Learned estimates of DFT results.

[ML-r2SCAN] Ti6WSn [Amm2, No. 38]: maximum ρλ over the transport axes = 34 ×10⁻¹⁶ Ω m²